# Surrogate-model predictions (not simulated directly)

Q: What does ML-r2SCAN give for FeO2 [I4/mcm]?
A: The states at Fermi level is 0.22 per eV per atom.

Task: estimate the ML-r2SCAN result for Gd3Ta8SbO16 [R-3].
Answer: magnetic moment 0.00 μB/atom

Q: What does ML-DD-r2SCANH give for calcium monophosphide [P-62m]?
A: The excess of the least direct gap over the band gap by DD-r2SCANH is 0.82 eV.

Q: What does ML-r2SCAN+rVV10 give for CuH10V4O16 [P-1]?
A: The elastic constant (C11) is 80 GPa.